Learned estimates of DFT results for possibly hypothetical materials:

| Compound | Theory | Remark | Effective workfunction Φ_eff [eV] |
|---|---|---|---|
| Ta3La gate electrode on a-Al2O3 | ML-DFT (r2SCAN) | a learned potential made the glass; this method failed a lab check | 3.41 |
| crystalline Rh3Be gate electrode on a-ZrO2 | ML-DFT (r2SCAN) | a learned potential made the glass; this method failed a lab check | 4.61 |
| Sc3Fe gate electrode on a-HfSiO4 | ML-DFT (r2SCAN) | a learned potential made the glass; this method failed a lab check | 3.72 |
| crystalline Nb3Hf gate electrode on a-Al2O3, with 7 O/nm² at the interface | ML-DFT (r2SCAN) | a learned potential made the glass; this method failed a lab check | 3.89 |
| Cd3Si on amorphous HfO2 | ML-DFT (r2SCAN) | a learned potential made the glass; this method failed a lab check | 3.86 |
| La3Cr on amorphous HfO2 | ML-DFT (r2SCAN) | a learned potential made the glass; this method failed a lab check | 3.30 |
| crystalline Mo3Co gate electrode on a-Al2O3 | ML-DFT (r2SCAN) | a learned potential made the glass; this method failed a lab check | 4.26 |
| Hf3Ca on amorphous Al2O3 with 7 O/nm² between them | ML-DFT (r2SCAN) | a learned potential made the glass; this method failed a lab check | 3.15 |
| crystalline Ti3MoN4 gate electrode on a-HfO2 | ML-DFT (r2SCAN) | a learned potential made the glass; this method failed a lab check | 3.76 |
| crystalline Pd gate electrode on a-HfO2, with 7 O/nm² at the interface | ML-DFT (r2SCAN) | a learned potential made the glass; this method failed a lab check | 6.35 |
| WMo gate electrode on a-Al2O3 | ML-DFT (r2SCAN) | a learned potential made the glass; this method failed a lab check | 4.00 |
| Sc3Co on amorphous HfO2 | ML-DFT (r2SCAN) | a learned potential made the glass; this method failed a lab check | 3.32 |
| TiPb on amorphous SiO2 | ML-DFT (r2SCAN) | a learned potential made the glass; this method failed a lab check | 4.14 |
| crystalline WTcN2 gate electrode on a-ZrO2 | ML-DFT (r2SCAN) | a learned potential made the glass; this method failed a lab check | 4.08 |
| crystalline Ta3YN4 gate electrode on a-HfSiO4, with 7 O/nm² at the interface | ML-DFT (r2SCAN) | a learned potential made the glass; this method failed a lab check | 4.64 |
| Mg3Be gate electrode on a-ZrO2, with 2 O/nm² at the interface | ML-DFT (r2SCAN) | a learned potential made the glass; this method failed a lab check | 3.50 |
| InNi gate electrode on a-Al2O3 | ML-DFT (r2SCAN) | a learned potential made the glass; this method failed a lab check | 4.02 |
| largely disordered Au3Al on amorphous Al2O3 with 2 O/nm² between them | ML-DFT (r2SCAN) | a learned potential made the glass; this method failed a lab check | 5.00 |
| crystalline HfZrC2 on amorphous SiO2 | ML-DFT (r2SCAN) | a learned potential made the glass; this method failed a lab check | 4.32 |
| MoSi3 gate electrode on a-ZrO2, with 7 O/nm² at the interface | ML-DFT (r2SCAN) | a learned potential made the glass; this method failed a lab check | 3.95 |
| Pt3Ru gate electrode on a-HfO2 | ML-DFT (r2SCAN) | a learned potential made the glass; this method failed a lab check | 4.97 |
| Si3Re gate electrode on a-ZrO2 | ML-DFT (r2SCAN) | a learned potential made the glass; this method failed a lab check | 3.87 |
| crystalline NbIn on amorphous ZrO2 with 2 O/nm² between them | ML-DFT (r2SCAN) | a learned potential made the glass; this method failed a lab check | 3.92 |
| crystalline Ni3Ag gate electrode on a-Al2O3, with 2 O/nm² at the interface | ML-DFT (r2SCAN) | a learned potential made the glass; this method failed a lab check | 5.12 |